Machine-learning estimates for known or invented materials (not first-principles results):

Ba3AlB9O18 (space group P63/m); ML-r2SCAN shifted to the HSE06 gap; threshold energy for direct absorption of 10 per micrometer 8.51 eV
monoclinic La3 Nb8 Pd4 Se1 Si6 Te2 (space group #8); ML-DFT-r2SCAN; density of states at the Fermi level with spin-orbit coupling 0.429 per eV per atom
rhombohedral Ag6 La2 P3 Pt2 Si8 Sm3 (space group #166); ML-DFT-r2SCAN; 12 component of the elastic stiffness tensor in Voigt notation 71 GPa
Ba2SrSe2O8 (space group P1); ML-r2SCAN+U; Poisson's ratio ν 0.320
triclinic I32 Mg12 Mn3 Sn1 (space group #1); ML-r2SCAN+rVV10; energy separation between the two lowest conduction bands 0.15 eV
CaPdAg6 (space group P-6m2); ML-DFT-r2SCAN; ε2^inter(1.25 eV) 16.0
P63/m Ca5P3O12F(11-20) deposited on P-4m2 HgCdTe2(100) [zincblende (110)], fit 2; ML-r2SCAN+rVV10; potential step due to the interface dipole -0.91 eV
Ca2BiSb2 (space group P4/mbm); ML-DFT-r2SCAN; ρ 5.83 g/cc
monoclinic Ca1 La1 Mg1 O6 Ta1 (112) (space group #7), from the bulk band edges; ML-DFT-HSE06; electron affinity χ 1.57 eV
Pr2GeS (space group R-3m); ML-DFT-r2SCAN; mean acoustic wave velocity 2.98 km/s
tetragonal Ca1 Co3 Ga2 (space group #123); ML-DFT-r2SCAN; DOS(EF) 0.457 per eV per atom
orthorhombic Cu3 Nb1 O2 Se2 (space group #35); ML-r2SCAN+rVV10 and r2SCAN; magnitude of the piezoelectric charge constant under hydrostatic pressure 2.61 pC/N